Estimates from a network trained on simulations for materials that may not exist:

BL Na2MnSe2O6(H2O)2; ML-r2SCAN+rVV10 (remark: this method failed a lab check); work of separation 0.41 J/m²
CaHgSn2P4 [I-4]; ML-r2SCAN and r2SCAN+rVV10; electronic permittivity 10
PdPo7O16 [C2]; ML-DFT (r2SCAN); shear modulus 48 GPa
Ca3Hg3Te2O12 [P2_1/c], Hg antisite on the Ca site (Hg_Ca), at the chemical potential limit most favorable to the defect; ML-r2SCAN with HSE06 band edges (remark: further charges may be stable); formation energy with Fermi level in mid gap 0.5 eV
La2MgGe2 [P4/mbm]; ML-PBEsol + spin-orbit coupling; resistivity at 300 K 68 μΩ cm
amorphous Al76Si24 oxide; ML-hybrid DFT (HSE06) (remark: a learned potential made the glass); estimated gap with tail states 5.4 eV
InSi2Bi2 [I-4]; ML-r2SCAN+rVV10; estimated band gap 0.0 eV
Sr4Ga2Si5 [P2/m]; ML-DFT (r2SCAN); bulk modulus 53 GPa
diamond(110) covered by Hf2Ga3; ML-r2SCAN with HSE06 band edges (remark: this method failed a lab check); electron barrier 4.3 eV
SrY2O4(100)/AlSb(110) interface; ML-r2SCAN+rVV10 (remark: this method failed a lab check); work of separation 0.8 J/m²
PtRhPdZn [F-43m]; ML-DFT (r2SCAN); plasma frequency 5.3 eV
film of Os(0001) on BaO-terminated BaSnO3(001); ML-r2SCAN+rVV10 (remark: this method failed a lab check); work of separation 0.7 J/m²
La2HfN3 [C2/m]; ML-DFT (r2SCAN); estimated band gap 0.0 eV
ThIrSb [P-62m]; ML-DFT (r2SCAN); shear modulus 48 GPa
Ti3CrN [Cmcm]; ML-DFT (r2SCAN); estimated band gap 0.0 eV
β-AlxIn1−xGaO3 (x = 0.75)/β-AlxIn1−xGaO3 (x = 0.5) on β-Al0.25In0.25Ga1.5O3(001); an ML model of a dielectric-dependent hybrid + spin-orbit coupling (remark: this method failed a lab check); electron barrier from the first layer into the second -0.4 eV
zirconium [P6_3/mmc], Mn as a dilute alloying solute; ML-DFT (r2SCAN); heat of solution from its element 0.4 eV
film of Ba(110) on TiSi-terminated Ti5Si3(10−11); ML-r2SCAN+rVV10 (remark: this method failed a lab check); work of separation 1.7 J/m²
In0.4375Al0.5625As0.875P0.125/AlAs1−xSbx (x = 0.625) on InP(001); ML-HSE06 + spin-orbit coupling (remark: this method failed a lab check); electron barrier from the first layer into the second 0.3 eV
Nb2Rh9Ga (110) surface [P4/mmm]; ML-RPBE; adsorption energy of OH by RPBE -0.6 eV
1L-TiS3 supported on Y(10-10); ML-r2SCAN+rVV10; unrelaxed work of separation 6.3 J/m²
Cu2ZrS3 [P-1]; ML-DFT (r2SCAN); bulk modulus 65 GPa
ZnSnAsP [Cc], Fe atom occupying a Zn lattice site (Fe_Zn); ML-hybrid DFT (HSE06) (remark: further charges may be stable); transition level above valence band (+1/0) 0.1 eV
PtGe2(101)/KCl(100) stack; ML-r2SCAN+rVV10 with HSE06 band edges (remark: this method failed a lab check); electron barrier 3.0 eV
Mg3Be21Te16SeS7 [P2_1/c]; ML-r2SCANh (remark: without LO-TO splitting); highest zone-center phonon 642 cm-1
Ac3La3Sc2O12 [Cm]; ML-DFT (r2SCAN); mean lattice thermal conductivity with one isotope of each element at 300 K by the Boltzmann equation in r2SCAN 2.3 W/(m K)
Mo2Ni3P [P4332]; ML-PBEsol + spin-orbit coupling; resistivity at 300 K 110 μΩ cm
amorphous Y0.49La0.41Hf0.1O1.55; ML-DFT (r2SCAN) (remark: a learned potential made the glass); static dielectric constant 22
Dy5As2O10Br [C2/m]; ML-hybrid DFT (HSE06) (remark: 4f levels left out); estimated band gap 4.4 eV
Mg2Pd6B [Immm], (031) surface; ML-DFT (r2SCAN); surface energy 1.5 J/m2
LaInGa6Pd [Pmmm]; ML-DFT (r2SCAN); bulk modulus 73 GPa
Hf2Zn3Ni (130) surface [Cmmm]; ML-DFT (r2SCAN); work function 4.1 eV